Estimates, from a fitted model

# ML-estimated band gap [electronvolts]; ML-estimated static dielectric constant
ReCaF9 is 3.63 5.2
La1.2Ca2.7Nb0.04Ru0.96O7.31 is 1.52 22.3
Na2HgSiS4 is 2.80 12.2
Sr1.96La0.04FeSbO6 is 2.37 20.1
CuInS0.73Se1.27 is 1.10 12.1
Ni3Te0.95Mo0.05O6 is 2.67 10.8
Rb2SnBr3Se0.12Cl2.88 [Fm-3m, #225] is 2.73 7.6
ZrEu0.9Sn0.1Te3 is 0.39 27.7
Ba2Sb2S3Se2 is 1.76 30.1
Ce5As2Se9Br3 is 1.59 15.7
Sr8.007Ge2.043Bi7.949Se22.08Ir1.92 is 0.62 52
Ga2CuCSe2 is 1.68 11.7
La0.95Ce0.05I3O9 is 4.40 11.7
Ga2GeSrSe6 is 2.31 13.2
Ge0.99Sb0.01 is 0.71 17.0
GdRb3Br6 is 4.67 6.1